Estimates for ideal, clean interfaces

Task: estimate the ML-estimated r2SCAN+rVV10 result for Pnma IrGe (011) on a P6/mmm LaZn5 (10-10) substrate.
Answer: work of separation 3 J/m2

Task: estimate the ML-estimated r2SCAN+rVV10 result for P63/mmc Pt2Si3(0001) on R-3m Bi(01-12).
Answer: work of separation 1.5 J/m2

Task: estimate the ML-estimated r2SCAN+rVV10 result for Pm-3m FeCo(110) on P-3m1 MgI2(0001) (remark: this method failed a lab check: work of separation).
Answer: work of separation 0.4 J/m2

Task: estimate the ML-estimated r2SCAN+rVV10 result for Fd-3m C(110) on P213 FeSi(110).
Answer: work of separation 4.2 J/m2